A fitted model's guesses (not simulated directly)

With ML-DFT (r2SCAN), we obtain for the (01-12) surface of YBiSc2Te6 (space group R3) a surface energy per unit area of 0.4 J/m^2.

With ML-DFT (r2SCAN), we obtain for Cs3Pb2F7 (space group I4/mmm) a formation energy of -2.7 eV/atom.